Surrogate-model predictions

We ran estimated r²SCAN+rVV10 on Pm-3m HfIr3(111) on P63/mmc Nb4AlC3(0001) and found that its work of separation is 5.5 J/m².
We ran estimated r²SCAN+rVV10 on Fm-3m Ir(100) on P-3m1 MgBr2(0001) (remark: this method failed a lab check: work of separation) and found that its work of separation is 0.4 J/m².
When Fd-3m LaRh2(110) on I-42d CuInS2(110) is calculated with estimated r²SCAN+rVV10 (remark: this method failed a lab check: work of separation), the work of separation is 2.2 J/m².
When P-43m Cu3VS4(100) on Fd-3m C(100) is calculated with estimated r²SCAN+rVV10, the work of separation is 1.8 J/m².
When P-3m1 Ta2C(10-10) on P4/nmm SrHBr(001) is calculated with estimated r²SCAN+rVV10 (remark: this method failed a lab check: work of separation), the work of separation is 0.8 J/m².
We ran estimated r²SCAN+rVV10 on Pm-3n Nb3Sn(100) on Fd-3m Si(110) (remark: this method failed a lab check: work of separation) and found that its work of separation is 3.3 J/m².
When P6/mmm VB2(10-11) on P63/mmc MoS2(0001) is calculated with estimated r²SCAN+rVV10 (remark: this method failed a lab check: work of separation), the work of separation is 0.5 J/m².
When Fd-3m YIr2(111) on R-3m Sb2Te2Se(0001) is calculated with estimated r²SCAN+rVV10 (remark: this method failed a lab check: work of separation), the work of separation is 1.8 J/m².
We ran estimated r²SCAN+rVV10 on P6422 TaSi2(10-10) on Pnma SrRuO3(100) and found that its work of separation is 3.1 J/m².
We ran estimated r²SCAN+rVV10 on Pm-3n Nb3Ge(100) on Fm-3m Rb2TeCl6(100) (remark: this method failed a lab check: work of separation) and found that its work of separation is 0.6 J/m².
When R-3c MgCO3(10-14) on Fm-3m KI(100) is calculated with estimated r²SCAN+rVV10, the work of separation is 0.3 J/m².
We ran estimated r²SCAN+rVV10 on Pnma TcP3(100) on P21/c Sr2B2O5(100) and found that its work of separation is 0.6 J/m².
We ran estimated r²SCAN+rVV10 on Fm-3m YP(100) on I4/mmm SrGa4(112) and found that its work of separation is 0.9 J/m².
When Hf(0001) on Re-ended ReB2(0001) is calculated with estimated r²SCAN+rVV10 (remark: this method has passed no lab check, and failed one on pairs that react), the work of separation is 5.1 J/m².
When P63/mmc Ti(0001) on P63/mmc TiSe(10-10) is calculated with estimated r²SCAN+rVV10, the work of separation is 2.7 J/m².
When P4/nmm WO3(001) on I4/mmm CaO2(001) is calculated with estimated r²SCAN+rVV10, the work of separation is 0.3 J/m².
We ran estimated r²SCAN+rVV10 on I4/mcm Ba3SiO5(112) on Cmcm Ta3N5(001) and found that its work of separation is 1.3 J/m².
We ran estimated r²SCAN+rVV10 on Pm-3m BaNbO3(100) on P-3m1 Ni2In3(01-11) and found that its work of separation is 1.3 J/m².
We ran estimated r²SCAN+rVV10 on P4/nmm PaAs2(001) on I41/amd WB(112) and found that its work of separation is 2.2 J/m².
We ran estimated r²SCAN+rVV10 on Pa-3 CoS2(100) on Im-3m V(100) and found that its work of separation is 4.6 J/m².
We ran estimated r²SCAN+rVV10 on Imm2 Cu2SnTe3(101) on Pm-3m ScRh3(100) and found that its work of separation is 2.8 J/m².
We ran estimated r²SCAN+rVV10 on I4/mmm NbGa3(101) on P212121 BaGeO3(001) (remark: this method failed a lab check: work of separation) and found that its work of separation is 0.8 J/m².
When P63mc Ru7B3(11-20) on Pm-3m YbIn(111) is calculated with estimated r²SCAN+rVV10, the work of separation is 3.3 J/m².
When I4/mmm In(110) on Fd-3m ZrW2(100) is calculated with estimated r²SCAN+rVV10, the work of separation is 3.4 J/m².